{"formula": "ordered Sn0.5Ge0.5O", "sg": "R3m", "case": "O-site vacancy (V_O)", "xc": "ML-HSE06", "remark": "further charges may be stable", "(1+/0) thermodynamic transition level above the valence band edge [eV]": 0.47}
{"formula": "YIn2N3", "sg": "P-3m1", "case": "N interstitial (N_i)", "xc": "ML-HSE06", "remark": "further charges may be stable", "(1+/0) thermodynamic transition level above the valence band edge [eV]": 1.36}
{"formula": "MgY2O4", "sg": "P4122", "case": "interstitial Y", "xc": "ML-DD-RSH-CAM", "remark": "further charges may be stable", "(1+/0) thermodynamic transition level above the valence band edge [eV]": 6.56}
{"formula": "Ca3(BO3)2 (calcium orthoborate)", "sg": "Pnnm", "case": "O-site vacancy (V_O)", "xc": "ML-PBE0", "remark": "further charges may be stable", "(1+/0) thermodynamic transition level above the valence band edge [eV]": 4.14}